A fitted model's guesses (not simulated directly)

1L SnS/Rh (100)
functional: ML-r2SCAN+rVV10 with HSE06 band edges
remark: this method failed a lab check
n-type Schottky barrier height: 0.62 eV

ScC6As (P6_3mc, no. 186), (11-20) face
functional: ML-RPBE
Ead of H using RPBE: 0.21 eV